Estimated by a model fitted to DFT

surrogate r2SCAN+rVV10 gives P63/mmc Mg(0001) on Fm-3m Rb2PbCl6(111) (remark: this method failed a lab check: work of separation) a work of separation of 1.72 J/m².
surrogate r2SCAN+rVV10 gives Co2B(110) (I4/mcm) on top of Ir(110) (Fm-3m) a work of separation of 4.97 J/m².
surrogate r2SCAN+rVV10 gives GeTe(111) (Fm-3m) on top of AlNbO4(001) (C2/m) a work of separation of 0.34 J/m².
surrogate r2SCAN+rVV10 predicts that Cd(0001) bonded to SrVO3(110) (remark: this method has passed no lab check, and failed one on pairs that react) has a work of separation of 0.58 J/m².
surrogate r2SCAN+rVV10 predicts that YRh2(100) (Fd-3m) on top of HfC(100) (Fm-3m) has a work of separation of 2.67 J/m².
surrogate r2SCAN+rVV10 predicts that MnIr(110) (P4/mmm) on top of Cu2SiSe3(010) (Cc) (remark: this method failed a lab check: work of separation) has a work of separation of 2.33 J/m².
surrogate r2SCAN+rVV10 gives P213 RhSi(111) on P63/mmc GaSe(0001) (remark: this method failed a lab check: work of separation) a work of separation of 1.27 J/m².
surrogate r2SCAN+rVV10 predicts that Ta(110) (Im-3m) on top of AgScO2(0001) (R-3m) (remark: this method failed a lab check: work of separation) has a work of separation of 2.49 J/m².
surrogate r2SCAN+rVV10 predicts that PdGe(111) (Pnma) on top of ZrS2(0001) (P-3m1) (remark: this method failed a lab check: work of separation) has a work of separation of 0.89 J/m².
surrogate r2SCAN+rVV10 gives Mg(0001) on W2C(111) (ζ-Fe2N structure) (remark: this method has passed no lab check, and failed one on pairs that react) a work of separation of 2.48 J/m².
surrogate r2SCAN+rVV10 predicts that P63/mmc WS2(0001) on 4H SiC(0001)B has a work of separation of 0.61 J/m².
surrogate r2SCAN+rVV10 gives W(110) (Im-3m) on top of MgPd(111) (Pm-3m) a work of separation of 3.52 J/m².
surrogate r2SCAN+rVV10 gives ZrN(100) (Fm-3m) on top of NbTe4(110) (P4/mcc) a work of separation of 1.01 J/m².
surrogate r2SCAN+rVV10 predicts that LaMg2(111) (Fd-3m) on top of Mo2GaC(0001) (P63/mmc) has a work of separation of 3.55 J/m².
surrogate r2SCAN+rVV10 predicts that Zr5Te4(110) (I4/m) on top of ZrW2(100) (Fd-3m) has a work of separation of 2.31 J/m².
surrogate r2SCAN+rVV10 predicts that Pd(001) bonded to TiO2-terminated BaTiO3(001) (remark: this method failed a lab check: a work of adhesion's change between two substrates) has a work of separation of 1.54 J/m².
surrogate r2SCAN+rVV10 predicts that ScPt(111) (Pm-3m) on top of Sc5Ge3(0001) (P63/mcm) has a work of separation of 3.48 J/m².
surrogate r2SCAN+rVV10 gives CdTe(100) (F-43m) on top of InGaO3(10-12) (P63/mmc) a work of separation of 0.69 J/m².
surrogate r2SCAN+rVV10 gives I4/mmm Bi2O2Se(112) on I4/mmm KrF2(112) a work of separation of 1.56 J/m².
surrogate r2SCAN+rVV10 predicts that W5Si3(110) (I4/mcm) on top of Nb2Se3(10-1) (P21/m) has a work of separation of 1.54 J/m².
surrogate r2SCAN+rVV10 predicts that LiTa3O8(110) (C2/c) on top of RbO(001) (Immm) has a work of separation of 0.58 J/m².
surrogate r2SCAN+rVV10 predicts that Gd2BiO2(001) (I4/mmm) on top of CoB(210) (Pnma) has a work of separation of 2.99 J/m².
surrogate r2SCAN+rVV10 gives Ca(110) (Fm-3m) on top of Ba3P2O8(0001) (R-3m) (remark: this method failed a lab check: work of separation) a work of separation of 0.6 J/m².
surrogate r2SCAN+rVV10 predicts that Co2FeAl(100) (Fm-3m) on top of Bi2O2Se(112) (I4/mmm) (remark: this method failed a lab check: work of separation) has a work of separation of 1.85 J/m².